{"formula": "amorphous Si69Al31 oxynitride with 7% N", "xc": "ML-r2SCAN", "remark": "a learned potential made the glass", "predicted energy gap including band tails [eV]": 4.20}
{"formula": "non-crystalline MgO-Al2O3-SiO2 (33.7 mol% SiO2 and 20.5 mol% Al2O3, balance MgO)", "xc": "ML-HSE06", "remark": "a learned potential made the glass", "predicted energy gap including band tails [eV]": 5.21}